Estimated by a model fitted to DFT

Calculations on Pm-3m Ti3InN(111) covered by P213 CoSi(111) with surrogate r2SCAN+rVV10 yield a work of separation per unit area of 4.5 J/m^2. With surrogate r2SCAN+rVV10, we obtain for Pm-3m LuMg(100) covered by Fm-3m ErAs(100) a work of separation per unit area of 1.9 J/m^2. With surrogate r2SCAN+rVV10, we obtain for K(110) in contact with polar orthorhombic hafnia-structured HfO2(210) (remark: this method failed a lab check: a work of adhesion's change between two substrates) an interface separation energy of 0.8 J/m^2. Calculations on Pnma Sb2S3(100) covered by Fd-3m TiW(110) [bcc (110)] with surrogate r2SCAN+rVV10 (remark: this method failed a lab check: work of separation) yield a work of separation per unit area of 3.1 J/m^2. Calculations on P-4m2 InGaAs2(001) [zincblende (100)] covered by P63mc InN(11-20) with surrogate r2SCAN+rVV10 yield a work of separation per unit area of 1.6 J/m^2. With surrogate r2SCAN+rVV10, we obtain for P-42m AgIn5Se8(001) covered by P4/mmm Ba2Nb5O9(001) (remark: this method failed a lab check: work of separation) a work of separation per unit area of 1 J/m^2. Calculations on I4/mmm Pr2O2Te(101) covered by I4/mmm WSi2(001) with surrogate r2SCAN+rVV10 (remark: this method failed a lab check: work of separation) yield a work of separation per unit area of 1.1 J/m^2. With surrogate r2SCAN+rVV10, we obtain for Fm-3m Ag(110) covered by Fm-3m NdSb(100) a work of separation per unit area of 1.2 J/m^2. Calculations on Im-3m Na(110) on Cmcm YGe3(010) with surrogate r2SCAN+rVV10 yield a work of separation per unit area of 1.3 J/m^2. Calculations on TiAl(101) in contact with Zr-terminated CaZrO3(010) with surrogate r2SCAN+rVV10 (remark: this method failed a lab check: a work of adhesion's change between two substrates) yield an interface separation energy of 1.9 J/m^2. Calculations on P21/m NbSe3(10-1) covered by Pnma ZrGe(001) with surrogate r2SCAN+rVV10 yield a work of separation per unit area of 0.8 J/m^2. Calculations on R-3m KSmS2(10-11) covered by I4/mmm NbPd3(001) with surrogate r2SCAN+rVV10 (remark: this method failed a lab check: work of separation) yield a work of separation per unit area of 1.3 J/m^2. Calculations on R-3m Sr3V2O8(0001) covered by R-3c TeO3(0001) with surrogate r2SCAN+rVV10 yield a work of separation per unit area of 1.1 J/m^2. Calculations on F-43m ZnS(100) covered by Fm-3m Pt(110) with surrogate r2SCAN+rVV10 (remark: this method failed a lab check: work of separation) yield a work of separation per unit area of 2.1 J/m^2. With surrogate r2SCAN+rVV10, we obtain for P21/c Ag2SiS3(10-1) covered by P-3m1 Ni2In3(0001) (remark: this method failed a lab check: work of separation) a work of separation per unit area of 0.7 J/m^2. With surrogate r2SCAN+rVV10, we obtain for Immm CsO(011) covered by Pnma Ni2Si(100) (remark: this method failed a lab check: work of separation) a work of separation per unit area of 0.6 J/m^2.